# Properties predicted by machine learning for real and hypothetical materials (not simulated directly)

ML-r2SCAN meta-GGA run on Sb in Ta at 400 K finished: free energy of grain boundary segregation = -0.76 eV
ML-r2SCAN meta-GGA run on hexagonal Al3IrMg3Ge2 in P-62m finished: formation energy per atom = -0.41 eV atom⁻¹
ML-r2SCAN meta-GGA run on trigonal La2NaNTe2 in P-3m1 finished: optical dielectric constant calculated with r2SCAN = 7.46
ML-r2SCAN meta-GGA run on trigonal Lu3TeS2 in P-3m1 finished: electrical resistivity at 300 K = 65 micro-ohm cm
ML-r2SCAN meta-GGA run on diamond(100) contacted by Hf2Ga finished: specific interfacial energy = 2.93 J m-2
ML-r2SCAN+U run on Rb3PbNi2F9 in P-3m1 finished: shear elastic modulus = 29.5 GPa
ML-r2SCAN meta-GGA run on 4H-SiC(000-1) contacted by TiC finished: specific interfacial energy = 1.11 J m-2
ML-r2SCAN meta-GGA run on orthorhombic Ga7BN8 in Fdd2, (001) slab finished: γ_surf = 1.58 J m-2
an ML model of a learned potential run on amorphous As8Si8Te65Se19 finished: mass density ρm = 5.07 g/cm³
ML-r2SCAN meta-GGA run on orthorhombic ordered Ba0.5Sr0.5PbO3 in Pmn2_1, (010) slab finished: γ_surf = 0.95 J m-2
ML-HSE06 hybrid DFT run on orthorhombic Mo4FeCrO10 in Pbcm finished: predicted band gap = 1.24 eV
ML-DD-RSH-CAM run on Sc2Se3 in C2/m, N on Se's site (remark: further charges may be stable) finished: trap level Et − Ev (0/−1) = 0.06 eV